Compound; Symmetry; System; Functional; Remark; Result
ordered Cs0.5Na0.5CeHgTe3; P-1; -; ML-HSE06; -; estimated band gap 1.91 eV
In0.125Al0.1875Ga0.6875As/Si0.875Ge0.09375Sn0.03125 interface, pseudomorphic on GaAs(001); -; -; ML-HSE06 with spin–orbit coupling; this method failed a lab check; electron barrier from the first layer into the second -0.51 eV
Sb4MoSeO10; P21/c; -; ML-r2SCAN; -; estimated band gap 2.34 eV
niobium; Cccm; (011) slab; ML-PBEsol; -; surface energy 2.47 J/m2
TbAc2O4Br; P4/mmm; Zr(Tb); ML-HSE06; "further charges may be stable; 4f levels left out"; transition level above valence band (+1/0) 4.35 eV
HfV4C4N; Amm2; -; ML-r2SCAN; -; shear modulus 204 GPa
NaCuCr2Se4; I-42m; (102) slab, from the bulk band edges; ML-r2SCAN; -; ionization energy 4.91 eV
BiZnIn2C6; P63mc; -; ML-r2SCAN+U; without LO-TO splitting; highest zone-center phonon frequency 1682 cm-1